# Surrogate-model predictions for known or invented materials (not calculations)

single-layer tin disulfide on a zirconium nitride (100) electrode by ML-r²SCAN+rVV10 with HSE06 band edges (remark: this method failed a lab check) → Schottky barrier to the conduction band 0.18 eV